Surrogate-model predictions

Task: estimate the estimated r2SCAN+rVV10 result for the bcc W(110)/Ca4As2O(101) interface (remark: this method failed a lab check: work of separation).
Answer: separation work 2 J/m^2

Task: estimate the estimated r2SCAN+rVV10 result for the CuAu(110)/Bi(0001) interface.
Answer: separation work 1.2 J/m^2

Q: What does estimated r2SCAN+rVV10 give for P-6m2 WC(10-10) on P42/mnm MgF2(100) (remark: this method failed a lab check: work of separation)?
A: The separation work is 0.5 J/m^2.

Q: What does estimated r2SCAN+rVV10 give for the SmRh(110)/ZnTe(110) interface (remark: this method failed a lab check: work of separation)?
A: The separation work is 1.5 J/m^2.

Task: estimate the estimated r2SCAN+rVV10 result for Pm-3m ScRh3(100) on P4/mbm Hf3Si2(111).
Answer: separation work 5.3 J/m^2

Q: What does estimated r2SCAN+rVV10 give for the Cr(100)/ZnGa2Te4(100) interface (remark: this method failed a lab check: work of separation)?
A: The separation work is 1.3 J/m^2.

Task: estimate the estimated r2SCAN+rVV10 result for Pnnm NiSb2(101) on P213 CoSi(100).
Answer: separation work 2 J/m^2

Q: What does estimated r2SCAN+rVV10 give for the HfSi(110)/Ni(100) interface?
A: The separation work is 4 J/m^2.